Learned estimates of DFT results for known or invented materials (not first-principles results):

ML-r2SCAN predicts that monoclinic C8Ga4La2Ta11 [C2/m] has a ρ(300 K) of 52 uOhm cm.
ML-r2SCAN predicts that PdSc2O4 [Immm] has a static k value of 15.6.
ML-r2SCAN+rVV10 with HSE06 band edges gives the Cl(S) defect in triclinic Rb2S9 [P-1] (remark: further charges may be stable) a transition level ε(0/+) measured from the VBM of 0.57 eV.
ML-r2SCAN predicts that tetragonal B3NbO12Ta2 [I41/amd] (remark: without LO-TO splitting) has a top zone-centre optical mode of 1075 cm⁻¹.
ML-r2SCAN gives hexagonal AgSrZn [P-6m2] a predicted band-gap energy of 0.00 eV.
ML-r2SCAN+rVV10 predicts that the Hf–S antisite pair in trigonal HfS2 (hafnium(IV) sulfide) [P-3m1] (charge: 0) has an energy required to interchange two atoms on nearby lattice sites of 9.90 eV.
ML-r2SCAN predicts that cubic Ag2Cd2Mo3O12 [I-43m] has a conduction-band effective mass of 2.15 m0.
ML-HSE06 gives CPONCl2 [P21/c] a predicted band-gap energy of 5.28 eV.
ML-r2SCAN predicts that orthorhombic Ca10Mg2Ni3O20 [Cmce] has a static k value of 17.5.
ML-r2SCAN gives tetragonal ordered Ta0.5Nb0.5SnP [P4mm] a shear elastic modulus of 80 GPa.
ML-r2SCAN predicts that Mn9Ga3Ge2Mo2Ir6C3 [Pm-3m] has a predicted band-gap energy of 0.00 eV.
ML-r2SCAN+rVV10 gives non-crystalline H-Zr-Si (24 at.% Zr and 8 at.% Si, balance H, ρ = 2.945 g/cm³) (remark: a learned potential made the glass) an E_form of -0.12 eV/atom.
ML-r2SCAN+U+rVV10 predicts that monoclinic CuNb2O9Sr3(110) [C2/m] has a γ_surf of 1.34 J m⁻².
ML-HSE06 predicts that Gd3Ga5O12 [Ia-3d] has a predicted band-gap energy of 5.16 eV.
ML-HSE06 predicts that tetragonal YOI (yttrium oxide iodide) [P4/nmm] (remark: without LO-TO splitting) has a top zone-centre optical mode of 530 cm⁻¹.
ML-r2SCAN+U gives cubic Br6CoO12Tl3 [Fm-3] a compression modulus of 33.0 GPa.
ML-r2SCAN+rVV10 gives monoclinic C5H7AsZr [P21/c] a conduction-band effective mass of 2.9 m0.
ML-r2SCAN gives non-crystalline bismuth zirconium titanium oxide (Bi0.6Zr0.31Ti0.09O1.7) (remark: a learned potential made the glass) a static dielectric constant of 25.8.
ML-r2SCAN predicts that the (010) surface of FePd8Cu2 [Immm] has a WF of 4.88 eV.
ML-r2SCAN gives LuZnB5O10 [Ibam] a conduction-band effective mass of 0.60 m0.
an ML model of the study of a defect (r2SCAN, against HSE06's band edges) predicts that the H(i) defect in orthorhombic BaHfIn2O8Ti [Pnma] (remark: further charges may be stable) has a defect formation energy E_f (EF at midgap, most favorable chemical potentials) of 0.13 eV.
ML-r2SCAN with HSE06 band edges predicts that the Cd(i) defect in tetragonal ordered Cd0.5Zn0.5S [P-4m2] (defect formation energy minimized over growth conditions) (remark: further charges may be stable) has a formation energy with the Fermi level at midgap of 1.66 eV.
ML-r2SCAN with HSE06 band edges gives a RuB2/O-terminated diamond(111) stack (remark: this method failed a lab check) a Schottky barrier Φn of 3.08 eV.
ML-r2SCAN on a learned potential's paths gives migration of the zinc vacancy in orthorhombic AsCl6PZn2 [Pnma] (ion charge: 2, path: the easiest) a migration barrier of 0.76 eV.
ML-RPBE gives the (101) surface of MnSi2B2O8 [P4] a DFT-RPBE adsorption energy E_ads of H of 0.50 eV.
ML-r2SCAN and r2SCAN+rVV10 gives Mo2Se3S4 [C2] an optical permittivity ε_opt of 8.8.
ML-r2SCAN+rVV10 predicts that cubic RhTi(111) [Pm-3m] has a WF of 3.77 eV.
ML-r2SCAN predicts that orthorhombic Ru6SnZn [Pbam] has a predicted band-gap energy of 0.00 eV.
ML-r2SCAN gives rhombohedral ordered Zr0.75Ti0.25Sb [R3] an enthalpy of formation of -0.74 eV/atom.
ML-r2SCAN predicts that orthorhombic AgSSbTe [Pnma] has a shear elastic modulus of 11.7 GPa.
ML-r2SCAN gives Sb dissolved in Mo at 850 K a grain-boundary segregation free energy ΔG_seg of -1.09 eV.
ML-r2SCAN predicts that tetragonal Al2InLa2 [P4/mbm] has an enthalpy of formation of -0.53 eV/atom.